Estimates for ideal, clean interfaces

Pm-3m AuZn(111)/P6_3/mcm Ti5Si3(0001) junction
functional: estimated r2SCAN+rVV10
work of separation: 3.7 J/m²

Cd(0001) in contact with graphite-type C(0001)
functional: estimated r2SCAN+rVV10
remark: this method failed its lab check
work of separation: 0.4 J/m²

F-43m NiMnSb(110) on Cmce LaOS(110)
functional: estimated r2SCAN+rVV10
remark: this method failed a lab check: work of separation
work of separation: 1.3 J/m²

P2_1/c MoO2(100)/R-3m KDyS2(10-14) junction
functional: estimated r2SCAN+rVV10
remark: this method failed a lab check: work of separation
work of separation: 0.9 J/m²

Cu3Au(111) in contact with TaC(110)
functional: estimated r2SCAN+rVV10
remark: this method has passed no lab check, and failed one on pairs that react
work of separation: 3.6 J/m²

Fm-3m Al(100)/P6_3/mmc Hf(10-10) junction
functional: estimated r2SCAN+rVV10
work of separation: 3.2 J/m²

Im-3m Fe(100)/P2_1/c MoO2(100) junction
functional: estimated r2SCAN+rVV10
work of separation: 2.6 J/m²

Pm-3m FeCo(110)/Pnma PdSi(111) junction
functional: estimated r2SCAN+rVV10
work of separation: 3.9 J/m²

Pm-3m CsBr(110) on I4/mmm Sr4P2O(101)
functional: estimated r2SCAN+rVV10
work of separation: 0.4 J/m²

Im-3m W(100) on Fm-3m ZrO2(111)
functional: estimated r2SCAN+rVV10
remark: this method failed a lab check: work of separation
work of separation: 2.7 J/m²

Cccm SrGa2Te4(110) on P63mc CdBr2(0001)
functional: estimated r2SCAN+rVV10
work of separation: 0.2 J/m²

Fd-3m LaRh2(100) on P4/mmm FeNi(001)
functional: estimated r2SCAN+rVV10
work of separation: 3.5 J/m²

P4_2/n Hf3Ge(100)/Fm-3m KBr(100) junction
functional: estimated r2SCAN+rVV10
remark: this method failed a lab check: work of separation
work of separation: 0.7 J/m²

Fd-3m YPt2(110)/Pnma Ru2Si(010) junction
functional: estimated r2SCAN+rVV10
work of separation: 3.8 J/m²

Imm2 Cu2SnTe3(121) on Fm-3m SrO(100)
functional: estimated r2SCAN+rVV10
remark: this method failed a lab check: work of separation
work of separation: 0.5 J/m²

Pnma TlF3(101)/Fm-3m KI(110) junction
functional: estimated r2SCAN+rVV10
work of separation: 0.5 J/m²